Values estimated by a neural network (not simulated directly).

ML-r²SCAN+rVV10 gives BaIn₂P₂ (P6₃/mmc) a heat of formation of -0.8 eV per atom.

ML-r2SCAN predicts that BaZn₂SnSi (I4mm) has a rigidity modulus of 36 GPa.